Estimated by a model fitted to DFT

Calculations on I4/mmm PbF4(001)/P4/nmm SrTiN2(001) with ML-r2SCAN+rVV10 yield a work of separation (WoS) of 2.5 J/m2.
Calculations on P63/mmc Ti(10-10) on P63mc MoN(10-10) with ML-r2SCAN+rVV10 yield a work of separation (WoS) of 4.9 J/m2.
With ML-r2SCAN+rVV10, we obtain for I4/mcm Nb5Si3(100) on P42/mnm MoO2(001) a work of separation (WoS) of 3.1 J/m2.
Calculations on Fm-3m Au(100)/Imm2 Cu2GeTe3(010) with ML-r2SCAN+rVV10 yield a work of separation (WoS) of 1.1 J/m2.
Calculations on Ca(111) bonded to ilmenite-structured ZnTiO3(10−14) with ML-r2SCAN+rVV10 (remark: this method failed a lab check: a work of adhesion's change between two substrates) yield an interfacial cleavage energy of 1.9 J/m2.
With ML-r2SCAN+rVV10, we obtain for Pm-3m ErMg(110)/I-43d Th3Sb4(110) (remark: this method failed a lab check: work of separation) a work of separation (WoS) of 1.7 J/m2.
With ML-r2SCAN+rVV10, we obtain for Fm-3m Co2MnGa(100) on Pm-3m YB6(110) a work of separation (WoS) of 4.1 J/m2.
With ML-r2SCAN+rVV10, we obtain for P-3m1 AgScSe2(0001)/Cmcm La3TaO7(110) a work of separation (WoS) of 1.6 J/m2.
Calculations on P6_3mc KSnAs(10-10)/P4/nmm LaOBr(001) with ML-r2SCAN+rVV10 yield a work of separation (WoS) of 0.3 J/m2.
Calculations on C2/m BaBiO3(111) on P-4m2 AlInAs2(112) [zincblende (110)] with ML-r2SCAN+rVV10 yield a work of separation (WoS) of 1.9 J/m2.
With ML-r2SCAN+rVV10, we obtain for Fm-3m Co2FeSi(100)/Fd-3m ZrW2(111) a work of separation (WoS) of 5.6 J/m2.
Calculations on Fd-3m LuIr2(100)/R-3c LaCuO3(01-12) with ML-r2SCAN+rVV10 yield a work of separation (WoS) of 5.2 J/m2.
With ML-r2SCAN+rVV10, we obtain for F-43m CuI(100)/I-42d AgGaS2(101) a work of separation (WoS) of 0.5 J/m2.
Calculations on C2/m Ni3Sn4(001)/Fm-3m Ir2P(100) with ML-r2SCAN+rVV10 yield a work of separation (WoS) of 4.2 J/m2.
Calculations on I4/mmm Ba2HfS4(001)/Fm-3m CdO(100) with ML-r2SCAN+rVV10 yield a work of separation (WoS) of 0.6 J/m2.
With ML-r2SCAN+rVV10, we obtain for P-4m2 InGaP2(112) [zincblende (110)]/I-42d CuInSe2(110) a work of separation (WoS) of 1.4 J/m2.
Calculations on P2_1/m TaS3(10-2)/P6_3/mmc Ru(10-10) with ML-r2SCAN+rVV10 yield a work of separation (WoS) of 2.2 J/m2.
Calculations on Pnma NdRhO3(100) on P4/nmm SrTiN2(001) with ML-r2SCAN+rVV10 yield a work of separation (WoS) of 1.6 J/m2.
With ML-r2SCAN+rVV10, we obtain for C2/m MgV2O6(001) on P-3m1 HfS2(0001) a work of separation (WoS) of 0.3 J/m2.
With ML-r2SCAN+rVV10, we obtain for P4_2/mnm SnO2(100)/C2/c ZrMo2O8(20-1) a work of separation (WoS) of 0.8 J/m2.
With ML-r2SCAN+rVV10, we obtain for Fm-3m CsF(110)/I4_1/amd TiO2(101) a work of separation (WoS) of 0.8 J/m2.
Calculations on CuAu(101) bonded to rutile-structured SnO2(110) with ML-r2SCAN+rVV10 (remark: this method failed a lab check: a work of adhesion's change between two substrates) yield an interfacial cleavage energy of 1.4 J/m2.
With ML-r2SCAN+rVV10, we obtain for P2_1/c Co2Al9(001)/P6_3/mmc Ho(0001) a work of separation (WoS) of 3.1 J/m2.
Calculations on Pt3Sn(111) on TiO2(101) (anatase structure) with ML-r2SCAN+rVV10 (remark: this method failed a lab check: a work of adhesion's change between two substrates) yield an interfacial cleavage energy of 0.7 J/m2.